Estimates for ideal, clean interfaces

With estimated r2SCAN+rVV10, we obtain for a RbI (100) (Fm-3m)/BaS (100) (Fm-3m) stack a work of separation of 0.24 J/m².